Estimates for ideal, clean interfaces

- Cmcm chromium monoboride (021) on a Pbam calcium orthostannate (010) substrate: ML-predicted r2SCAN+rVV10 (remark: this method failed a lab check: work of separation) work of separation 3.68 J/m²
- C2/m niobium diantimonide (001) on a P-6m2 tungsten mononitride (10-10) substrate: ML-predicted r2SCAN+rVV10 work of separation 2.36 J/m²
- Pm-3m iron rhodium (110) on an Ama2 Sr2GeSe4 (010) substrate: ML-predicted r2SCAN+rVV10 (remark: this method failed a lab check: work of separation) work of separation 1.38 J/m²
- Fm-3m dirhodium phosphide (100) on a P-4m2 Si3Ge (110) [diamond structure (100)] substrate: ML-predicted r2SCAN+rVV10 (remark: this method failed a lab check: work of separation) work of separation 4.31 J/m²
- Pm-3m YZn (110) on a Pm-3m Ti3InN (100) substrate: ML-predicted r2SCAN+rVV10 work of separation 2.44 J/m²
- Pm-3m BaNbO3 (111) on a P-6m2 niobium nitride (10-11) substrate: ML-predicted r2SCAN+rVV10 work of separation 2.73 J/m²
- Cmcm Fe3Al2Si4 (010) on a R-3m arsenic (0001) substrate: ML-predicted r2SCAN+rVV10 work of separation 1.83 J/m²
- Pm-3m TiRu (110) on a P-3m1 calcium iodide (0001) substrate: ML-predicted r2SCAN+rVV10 (remark: this method failed a lab check: work of separation) work of separation 0.31 J/m²
- P63mc magnesium telluride (11-20) on a C2/c lanthanum niobate (010) substrate: ML-predicted r2SCAN+rVV10 work of separation 0.83 J/m²
- P63/mmc Lu(10-11) on Pm-3m TiRu(110): ML-predicted r2SCAN+rVV10 work of separation 3.62 J/m²
- P-6m2 tantalum nitride (10-10) on a Fm-3m silver chloride (100) substrate: ML-predicted r2SCAN+rVV10 (remark: this method failed a lab check: work of separation) work of separation 0.67 J/m²
- F-43m cadmium telluride (110) on a Fm-3m potassium chloride (100) substrate: ML-predicted r2SCAN+rVV10 work of separation 0.21 J/m²
- Pm-3m barium stannate (100) on a P4/nmm AgLaOS (001) substrate: ML-predicted r2SCAN+rVV10 work of separation 1.34 J/m²
- R-3m KLaTe2(10-14) on Pmn21 AgCd2GaS4(100): ML-predicted r2SCAN+rVV10 work of separation 0.88 J/m²
- Pnma titanium monosilicide (110) on a Pna21 lithium triborate (100) substrate: ML-predicted r2SCAN+rVV10 (remark: this method failed a lab check: work of separation) work of separation 1.05 J/m²
- Im-3m Ir3Ge7(110) on F-43m TiPtGe(110): ML-predicted r2SCAN+rVV10 (remark: this method failed a lab check: work of separation) work of separation 3.03 J/m²
- I4/mcm ditantalum silicide (101) on a P4/nmm lanthanum copper oxysulfide (101) substrate: ML-predicted r2SCAN+rVV10 (remark: this method failed a lab check: work of separation) work of separation 2.25 J/m²
- film of indium (101) on beryllium aluminate (100): ML-predicted r2SCAN+rVV10 (remark: this method failed a lab check: a work of adhesion's change between two substrates) work of separation 1.12 J/m²
- Pm-3n V3Sn (100) on a P2/c scandium tantalate (110) substrate: ML-predicted r2SCAN+rVV10 (remark: this method failed a lab check: work of separation) work of separation 1.91 J/m²
- Cmcm hafnium digermanide (010) on an I-42m copper zinc germanium selenide (001) substrate: ML-predicted r2SCAN+rVV10 (remark: this method failed a lab check: work of separation) work of separation 1.24 J/m²
- Pnma GeS(001) on I41/amd In2S3(001): ML-predicted r2SCAN+rVV10 work of separation 0.24 J/m²
- P6/mmm niobium diboride (0001) on a F-43m boron nitride (100) substrate: ML-predicted r2SCAN+rVV10 (remark: this method failed a lab check: work of separation) work of separation 4.59 J/m²
- Pnma yttrium scandate (100) on a Fd-3m magnesium scandium sulfide (110) substrate: ML-predicted r2SCAN+rVV10 work of separation 1.24 J/m²
- Cmcm tantalum monoboride (010) on a R-3c aluminum fluoride (01-12) substrate: ML-predicted r2SCAN+rVV10 (remark: this method failed a lab check: work of separation) work of separation 1.17 J/m²
- P63/mmc ruthenium (0001) on a P6/mmm La10Si8O3 (10-10) substrate: ML-predicted r2SCAN+rVV10 work of separation 3.42 J/m²
- Fm-3m terbium monotelluride (100) on an Im-3m tungsten (110) substrate: ML-predicted r2SCAN+rVV10 work of separation 2.13 J/m²
- P6/mmm scandium diboride (10-11) on an Ibam Ba2ZnAs2 (010) substrate: ML-predicted r2SCAN+rVV10 (remark: this method failed a lab check: work of separation) work of separation 0.87 J/m²
- P6/mmm NbAu2 (11-20) on a Pm-3m HfRu (110) substrate: ML-predicted r2SCAN+rVV10 work of separation 4.44 J/m²
- I-42d CuAlSe2(103) on R-3m B6O(01-12): ML-predicted r2SCAN+rVV10 work of separation 1.53 J/m²
- Im-3m tantalum (100) on a P42/m palladium sulfide (001) substrate: ML-predicted r2SCAN+rVV10 (remark: this method failed a lab check: work of separation) work of separation 4.34 J/m²
- Fm-3m dirhodium phosphide (111) on a Fd-3m carbon (111) substrate: ML-predicted r2SCAN+rVV10 (remark: this method failed a lab check: work of separation) work of separation 3.94 J/m²
- P-3m1 tantalum hemicarbide (10-10) on a P-3m1 dititanium oxide (10-10) substrate: ML-predicted r2SCAN+rVV10 work of separation 8.69 J/m²